Task: estimate the ML-r2SCAN+rVV10 result for Cs and P on each other's sites in CsYP2Se6 [Ibam] (charge: 0).
Answer: energy to exchange two nearby atoms 4.04 eV